Within ML-r2SCAN, Fe2Pd3Zn (space group #123) is found to have a B_0 of 171 GPa.